ML-r2SCAN gives NiMoN2 (P63/mmc) a plasma energy ħω_p of 1.71 eV. ML-r2SCAN predicts that cubic InLa₇MgY₇ (Fm3̄m) has a plasma energy ħω_p of 2.21 eV. ML-r2SCAN gives orthorhombic CuHf₃La₃Ni₄O (Cmmm) a plasma energy ħω_p of 2.89 eV. ML-r2SCAN predicts that cubic InPd₆V₁₂ (Im3̄) has a plasma energy ħω_p of 1.85 eV. ML-r2SCAN gives orthorhombic Ag₃Al₅Ca₄Ga₆Mg₂ (Amm2) a plasma energy ħω_p of 3.65 eV. ML-r2SCAN, from the Fermi surface gives Cr2Pd2Pt (P4/mmm) an average plasma frequency of 4.22 eV. ML-r2SCAN+rVV10 gives tetragonal Cu₂HgPbTe₄ (I4̄2m) a plasma energy ħω_p of 2.69 eV. ML-r2SCAN+rVV10 gives tetragonal Bi₈La₄Rh₃ (P4̄m2) a plasma energy ħω_p of 3.71 eV. ML-r2SCAN predicts that orthorhombic AgAuIn₂ (Amm2) has a plasma energy ħω_p of 7.50 eV. ML-r2SCAN gives Ti5P3 (I4/mcm) a plasma energy ħω_p of 2.44 eV. ML-r2SCAN gives ZrMnAu2 (R-3m) a plasma energy ħω_p of 3.72 eV. ML-r2SCAN predicts that tetragonal Ba₂Cu₆P₅ (I4/mmm) has a plasma energy ħω_p of 3.50 eV.